A fitted model's guesses for real and hypothetical materials (not first-principles results):

compound & symmetry & case & theory & remark & result \\
\hline
Cd4BeSe5 & I-4 & In_Cd center & ML-r2SCAN+rVV10 with HSE06 band edges & further charges may be stable & transition level above valence band (+1/0) 1.96 eV \\
Ge2SeO6 & P-31m & (10-11) surface & ML-r2SCAN+rVV10 & - & ionization energy 7.13 eV \\
InBrO2 & P2_1/c & - & ML-G0W0 with spin-orbit coupling & - & estimated band gap 3.37 eV \\
Au(001) on ZrC(110) (rock salt structure) & - & - & ML-r2SCAN+rVV10 & this method failed a lab check & work of separation 3.02 J/m² \\